Properties predicted by machine learning for materials that may not exist (not first-principles results):

amorphous Sb59Ba31Zn10 oxide; ML-r²SCAN with HSE06's shift (remark: a learned potential made the glass; this method failed a lab check); estimated Tauc gap energy E$_{T}$ 3.39 eV